Surrogate-model predictions

{"formula": "4H-SiC", "sg": "P63mc", "case": "nearest-neighbor pair of O replacing a C atom and F on the C site", "xc": "ML-predicted HSE06", "energy released by the reaction F_C(-1) + O_C(0) → F_C–O_C(-1) [eV]": 1.72}
{"formula": "monoclinic HfO2", "case": "Re at a Hf site paired with interstitial C", "xc": "ML-estimated HSE06", "binding energy when E_F lies at the conduction band's bottom [eV]": -0.04}